Surrogate-model predictions

{"formula": "wurtzite aluminum nitride", "case": "Mn interstitial migration, 2+ charge state", "xc": "surrogate r2SCAN", "migration barrier [eV]": 1.89}
{"formula": "bcc niobium metal", "case": "P–vacancy pair moving on the Nb sublattice", "xc": "ML-predicted r2SCAN", "migration barrier [eV]": 1.07}
{"formula": "zinc-blende boron nitride", "case": "Ba interstitial migration, 2+ charge state", "xc": "ML-estimated r2SCAN", "migration barrier [eV]": 2.32}
{"formula": "zinc-blende cadmium telluride", "case": "F interstitial migration, 1- charge state", "xc": "ML-estimated r2SCAN", "migration barrier [eV]": 1.01}